Estimated by a model fitted to DFT

When cubic LiBr(110)/orthorhombic BaB2Se6(001) is calculated with surrogate r²SCAN+rVV10, the ideal work of separation is 0.26 J/m2.

We ran surrogate r²SCAN+rVV10 on rhombohedral ZnSnF6(11-20)/tetragonal ScPO4(110) and found that its ideal work of separation is 1.04 J/m2.

When C15 MgCu2(100)/rock-salt NdN(100) is calculated with surrogate r²SCAN+rVV10 (remark: this method failed a lab check: work of separation), the ideal work of separation is 1.69 J/m2.

We ran surrogate r²SCAN+rVV10 on B2 VTc(100)/cubic CsF(100) (remark: this method failed a lab check: work of separation) and found that its ideal work of separation is 0.74 J/m2.

We ran surrogate r²SCAN+rVV10 on the LaInO3(010) (orthorhombic perovskite structure)/Al3Sc(111) interface (remark: this method failed a lab check: a work of adhesion's change between two substrates) and found that its ideal work of separation is 2.82 J/m2.

We ran surrogate r²SCAN+rVV10 on C15 HfMo2(110)/monoclinic ScNbO4(110) (remark: this method failed a lab check: work of separation) and found that its ideal work of separation is 2.35 J/m2.

We ran surrogate r²SCAN+rVV10 on the CdF2(110) (fluorite structure)/Al(111) interface (remark: this method failed a lab check: a work of adhesion's change between two substrates) and found that its ideal work of separation is 1.43 J/m2.

We ran surrogate r²SCAN+rVV10 on bcc Ta(110)/fcc Ni(111) and found that its ideal work of separation is 5.22 J/m2.

We ran surrogate r²SCAN+rVV10 on rhombohedral AgScO2(01-12)/SiO2(001) [I-42d] and found that its ideal work of separation is 2.31 J/m2.

We ran surrogate r²SCAN+rVV10 on CsCl-type YbIn(111)/cubic PtSn2(111) and found that its ideal work of separation is 1.67 J/m2.

When hexagonal NbSe2(0001)/L12 Ni3Si(100) is calculated with surrogate r²SCAN+rVV10, the ideal work of separation is 2.31 J/m2.

We ran surrogate r²SCAN+rVV10 on fcc Au(100)/orthorhombic RbO(011) (remark: this method failed a lab check: work of separation) and found that its ideal work of separation is 0.6 J/m2.

When antiperovskite Ti3InN(100)/cubic BaSnO3(100) is calculated with surrogate r²SCAN+rVV10 (remark: this method failed a lab check: work of separation), the ideal work of separation is 3.95 J/m2.

When tetragonal YSi2(103)/orthorhombic CsCuO(110) is calculated with surrogate r²SCAN+rVV10 (remark: this method failed a lab check: work of separation), the ideal work of separation is 0.35 J/m2.

We ran surrogate r²SCAN+rVV10 on C49 ZrSi2(001)/cubic SrN2O6(100) (remark: this method failed a lab check: work of separation) and found that its ideal work of separation is 1.01 J/m2.

We ran surrogate r²SCAN+rVV10 on cubic V3Sn(110)/cubic LaMg(111) and found that its ideal work of separation is 3.03 J/m2.

When cubic SrMg(110)/cubic LaSn3(110) is calculated with surrogate r²SCAN+rVV10, the ideal work of separation is 1.52 J/m2.

When P-6m2 TaN(10-10) on Fm-3m Ir(100) is calculated with surrogate r²SCAN+rVV10, the ideal work of separation is 3.09 J/m2.

When F-43m NiMnSb(111) on I4/mmm Gd2BiO2(101) is calculated with surrogate r²SCAN+rVV10, the ideal work of separation is 2.12 J/m2.

When cubic CdSe(100)/proustite Ag3AsS3(11-20) is calculated with surrogate r²SCAN+rVV10, the ideal work of separation is 0.73 J/m2.

We ran surrogate r²SCAN+rVV10 on cubic ErNiSb(110)/tetragonal CdGeAs2(101) and found that its ideal work of separation is 1.52 J/m2.

We ran surrogate r²SCAN+rVV10 on P6/mmm CoSn(10-10) on Pm-3m ThRh3(100) and found that its ideal work of separation is 3.94 J/m2.

When orthorhombic CrB(010)/γ-Li3PO4(100) is calculated with surrogate r²SCAN+rVV10 (remark: this method failed a lab check: work of separation), the ideal work of separation is 0.88 J/m2.

We ran surrogate r²SCAN+rVV10 on tetragonal YSi2(101)/orthorhombic TiGe2(111) and found that its ideal work of separation is 2.1 J/m2.